Approximate values: calculated results with some random noise added.

Result for a Σ3(111) Ir GB with B inserted in cavity 1, approximate DFT (r2SCAN) level, segregation energy per defect: about -1.0 eV.
If approximate r²SCAN (VASP, on a learned potential's structure, coarse mesh) is used for a (10-13) grain boundary in ruthenium doped interstitially with carbon at position 1, the resulting segregation energy per defect is about -1.34 eV.
Note that the approximate LDA (Quantum ESPRESSO, on a learned potential's structure) segregation energy per defect for a Σ7(123) grain boundary in Cu with S in hole 1 and S in hole 2 is -0.93 eV.
With exchange and correlation described by approximate r²SCAN (Ansatz, on a learned potential's structure, coarse mesh), the segregation energy per defect for a Σ11(113) boundary in Cu with one C interstitial (site 1) per 2-fold supercell is about -0.94 eV.
The value we adopt for the approximate r²SCAN (VASP, on a learned potential's structure, mesh ang: 32) segregation energy per defect of a Ru (11-21) grain boundary with interstitial S at sites 1 and 2 and substitutional S at both the loose and tight sites is about -1.78 eV.
Note that the approximate LDA (Quantum ESPRESSO, on a learned potential's structure, mesh ang: 32) segregation energy per defect for a Σ3(111) Mo GB with S inserted in cavity 1 is about -2.6 eV.
For a Σ19(116) grain boundary in W with B in hole 2, the segregation energy per defect expected from approximate r²SCAN (Ansatz, on a learned potential's structure, mesh ang: 45) is about -3.66 eV.
For a Σ5(310) Cu GB with Si_Cu at the compressed site, the segregation energy per defect at the approximate DFT (r2SCAN) level of theory is about -0.53 eV.
The value we adopt for the approximate r²SCAN (Ansatz, relaxing) segregation energy per defect of a (10-11) grain boundary in ruthenium with sulfur replacing the host atom at the compressed site is -1.5 eV.
For a Σ13(510) grain boundary in Cu with S in hole 1, we find the approximate DFT (r2SCAN) segregation energy per defect to be about -0.44 eV.
Evaluating the segregation energy per defect for a (21-30) grain boundary in Ru with C in hole 1 with approximate r²SCAN (Ansatz, on a learned potential's structure, grain ang: 14, mesh ang: 32, relaxed ang: 10) gives -1.0 eV.
The entry for a (20-21) grain boundary in ruthenium with phosphorus filling interstice 1 and oxygen replacing the host atom at the open site records the approximate r²SCAN (Ansatz, on a learned potential's structure, mesh ang: 32) segregation energy per defect as about -1.19 eV.
If approximate r²SCAN (VASP, on a learned potential's structure, cutoff ev: 450, mesh ang: 32, semicore: True) is used for the O-decorated Ru (10-11) grain boundary (interstitial site 2 + tight substitutional site), the resulting segregation energy per defect is -1.8 eV.
For the segregation energy per defect for a (10-11) grain boundary in Ru with C in hole 3 and C for its roomy atom, in a 2-fold cell, the approximate r²SCAN (Ansatz, on a learned potential's structure, mesh ang: 32) value is -0.07 eV.
The approximate DFT (r2SCAN) value of the segregation energy per defect for the Cu Σ27(115) GB with interstitial C at site 1 (2× supercell) is about -0.78 eV.
